PdGe on AlN(000-1) was studied in ML-r2SCAN with HSE06 band edges (remark: this method failed a lab check), where its electron injection barrier equals 3.00 eV. Nb4N5 in contact with Ge(111) was studied in ML-r2SCAN with HSE06 band edges (remark: this method failed a lab check), where its electron injection barrier equals 0.67 eV. VIr3 on InP(001) was studied in ML-r2SCAN with HSE06 band edges (remark: this method failed a lab check), where its electron injection barrier equals 0.41 eV. Au3Cu in contact with ZnO(0001) was studied in ML-r2SCAN with HSE06 band edges (remark: this method failed a lab check), where its electron injection barrier equals 0.18 eV.